Surrogate-model predictions

At the ML-HSE06 level, the 1NN complex of a single Cu interstitial with an extra Cu atom between lattice sites in monoclinic HfO2 shows a binding energy for Cu_i(-1) + Cu_i(-1) → Cu_i–Cu_i(-2) of 0.46 eV.